# Values estimated by a neural network for possibly hypothetical materials

According to ML-r²SCAN+rVV10, a NaLiSnF₆(10-12) slab (P-31c) has an ionisation energy of 9.38 eV.